Approximate values from a learned model for materials that may not exist (not first-principles results).

PdAs2(100) (Pa-3)/Ir3Ge7(100) (Im-3m) junction | ML-r²SCAN+rVV10 | work function difference (PdAs2 minus Ir3Ge7) 0.48 eV
TaIrSi (Pnma) | ML-r2SCAN | net magnetic moment μ 0.000 μ_B/atom